Task: estimate the ML-r2SCAN+rVV10 shifted to the HSE06 gap result for RbInBiH (P3m1).
Answer: n at 589 nm 3.27

Task: estimate the ML-r2SCAN+rVV10 shifted to the HSE06 gap result for Al2ZnTeMoO10 (Pm).
Answer: n at 589 nm 2.06

Q: What does ML-r2SCAN+U shifted to the HSE06 gap give for CaMnF4 (Cm)?
A: The n at 589 nm is 1.47.

Task: estimate the ML-r2SCAN shifted to the HSE06 gap+SOC result for MgTiNi2Sb2 (I-42d).
Answer: n at 589 nm 4.28

Task: estimate the ML-r2SCAN+rVV10 shifted to the HSE06 gap result for Ca5Sn2P6 (Pbam).
Answer: n at 589 nm 3.50

Task: estimate the ML-r2SCAN+rVV10 shifted to the HSE06 gap result for OsSeS (R-3m).
Answer: n at 589 nm 4.61

Q: What does ML-r2SCAN+rVV10 shifted to the HSE06 gap give for K3LaBi2Te6 (C2/m)?
A: The n at 589 nm is 3.68.

Task: estimate the ML-r2SCAN+rVV10 shifted to the HSE06 gap result for La6NpCl10 (P1).
Answer: n at 589 nm 2.48

Q: What does ML-r2SCAN shifted to the HSE06 gap give for CsErZnTe3 (Cmcm)?
A: The n at 589 nm is 2.79.

Task: estimate the ML-r2SCAN shifted to the HSE06 gap result for Sr2NdCu2AlO7 (Ima2).
Answer: n at 589 nm 2.24

Q: What does ML-r2SCAN+rVV10 shifted to the HSE06 gap give for Pb2(RbF2)(PF6)F2 (P-1)?
A: The n at 589 nm is 1.62.

Q: What does ML-r2SCAN+rVV10 shifted to the HSE06 gap give for KAs4O6I (P6/mmm)?
A: The n at 589 nm is 2.12.

Q: What does ML-r2SCAN+rVV10 shifted to the HSE06 gap give for C5H16BrN2O4PPd (P-1)?
A: The n at 589 nm is 1.73.

Q: What does ML-r2SCAN shifted to the HSE06 gap give for Na3CuMg2F9 (C2/m)?
A: The n at 589 nm is 1.37.

Q: What does ML-r2SCAN+rVV10 shifted to the HSE06 gap give for C11H14FNO2 (P-1)?
A: The n at 589 nm is 1.72.

Task: estimate the ML-r2SCAN shifted to the HSE06 gap result for Nd(OH)3 (P6_3/m).
Answer: n at 589 nm 1.76

Task: estimate the ML-r2SCAN+U shifted to the HSE06 gap result for TiV2O7 (C2/c).
Answer: n at 589 nm 2.39

Task: estimate the ML-r2SCAN shifted to the HSE06 gap result for Th3NpO8 (I-43m).
Answer: n at 589 nm 2.13

Q: What does ML-r2SCAN+U shifted to the HSE06 gap give for Na3LiFeSbO6 (C2)?
A: The n at 589 nm is 1.86.

Q: What does ML-r2SCAN shifted to the HSE06 gap give for Cd3BeO4 (Pnma)?
A: The n at 589 nm is 2.21.

Q: What does ML-r2SCAN+U shifted to the HSE06 gap give for YCr16O44 (P1)?
A: The n at 589 nm is 2.35.

Task: estimate the ML-r2SCAN shifted to the HSE06 gap result for BaReTe3 (C2/m).
Answer: n at 589 nm 3.93

Task: estimate the ML-r2SCAN shifted to the HSE06 gap result for KRbRuF6 (P31m).
Answer: n at 589 nm 1.55

Task: estimate the ML-r2SCAN shifted to the HSE06 gap result for InZn2SbO6 (R3).
Answer: n at 589 nm 2.02